According to ML-HSE06, CaMn<sub>2</sub>O<sub>4</sub>(O<sub>2</sub>)<sub>2</sub> (space group Fddd) has a below-bandgap Fresnel reflectance of 0.11.
At the ML-r2SCAN level, Na<sub>2</sub>ThTeO<sub>6</sub> (space group Fm-3m) shows a specific heat at constant volume at 298 K of 0.39 J/g·K.
According to ML-r2SCAN, Ni<sub>6</sub>IrPt (space group P4/mmm) has a visible light transmittance of a 10 nm film of 17 %.
At the ML-r2SCAN level, SrAlGa<sub>11</sub> (space group C2/m) shows an imaginary part of the interband dielectric function at 0.75 eV of 135.
At the ML-r2SCAN level, V<sub>8</sub>TlC<sub>4</sub> (space group C2/m) shows a density of 7.1 g cm⁻³.
At the ML-r2SCAN+rVV10 level, the Na(110)/LiCl(110) interface (remark: this method failed a lab check) shows an interfacial work of adhesion (bounded above by 2γ of the metal) of 0.28 J m-2.
According to ML-r2SCAN with HSE06 band edges, ReSi deposited on N-terminated diamond(110) (remark: this method failed a lab check) has a Schottky barrier height for holes of 2.7 eV.
According to ML-r2SCAN, Mg4YIn5 (space group Pc) has a minimum unscreened plasma frequency of 4.5 eV.